Properties predicted by machine learning for materials that may not exist

Calculations on Li at the Be position in orthorhombic BeO<sub>4</sub>Zn<sub>3</sub> [Pmn2<sub>1</sub>] with ML-r2SCAN with HSE06 band edges (remark: further charges may be stable) yield a transition level above valence band (0/-1) of 0.72 eV. Calculations on a missing Ag atom in tetragonal AgInMg<sub>2</sub>Se<sub>4</sub> [I-42m] with ML-r2SCAN+rVV10 with HSE06 band edges (remark: further charges may be stable) yield a transition level above valence band (0/-1) of 0.37 eV. With ML-r2SCAN with HSE06 band edges, we obtain for a missing O atom in tetragonal zinc metatitanate [I4/m] (remark: further charges may be stable) a transition level above valence band (0/-1) of 3.98 eV. With ML-DD-RSH-CAM, we obtain for Li at the Mg position in monoclinic Cu<sub>2</sub>MgSSiTe<sub>3</sub> [Cm] (remark: further charges may be stable) a transition level above valence band (0/-1) of 0.05 eV. With ML-DD-RSH-CAM, we obtain for Li on Mg's site in Sr2MgBiSb [Cmc21] (remark: further charges may be stable) a transition level above valence band (0/-1) of 0.00 eV. Calculations on Al at the Nb position in trigonal BaNbO<sub>6</sub>Sb [P-31c] with ML-r2SCAN with HSE06 band edges (remark: further charges may be stable) yield a transition level above valence band (0/-1) of 1.67 eV. With ML-DD-RSH-CAM, we obtain for N at the Se position in monoclinic GeIrSe [P2<sub>1</sub>] (remark: further charges may be stable) a transition level above valence band (0/-1) of 0.34 eV. With ML-DD-RSH-CAM, we obtain for interstitial H in Ba2TiS4 [Pnma] (remark: further charges may be stable) a transition level above valence band (0/-1) of 2.57 eV. Calculations on S vacancy in AgAlTeS [Cc] with ML-r2SCAN with HSE06 band edges (remark: further charges may be stable) yield a transition level above valence band (0/-1) of 1.88 eV. With ML-r2SCAN with HSE06 band edges, we obtain for Ge on O's site in LuVO4 [I41/amd] (remark: further charges may be stable) a transition level above valence band (0/-1) of 3.61 eV. With ML-r2SCAN+rVV10 with HSE06 band edges, we obtain for N at the Te position in orthorhombic MoO<sub>7</sub>Te<sub>2</sub> [Pmn2<sub>1</sub>] (remark: further charges may be stable) a transition level above valence band (0/-1) of 1.55 eV. With ML-DD-RSH-CAM, we obtain for N on S's site in AgCuAl2S4 [I-42m] (remark: further charges may be stable) a transition level above valence band (0/-1) of 1.57 eV.